Surrogate-model predictions for known or invented materials (not simulated directly):

[ML-r2SCAN+rVV10 with HSE06 band edges] cubic lithium fluoride (100)/trigonal MgAl₂C₂ (0001) stack: VBO (LiF − MgAl₂C₂) = -6.71 eV
[an ML model of a learned potential] a-S₆₂Si₃₈: density = 1.79 g cm⁻³